Values estimated by a neural network for possibly hypothetical materials (not calculations).

When Co2As2TeSe (P-1, no. 2) is calculated with ML-r²SCAN+rVV10, the estimated Eg^SOC is 0.09 eV. When ordered Hf0.75Ti0.25C (Pm-3m, no. 221) is calculated with ML-r2SCAN, the estimated Eg^SOC is 0.00 eV.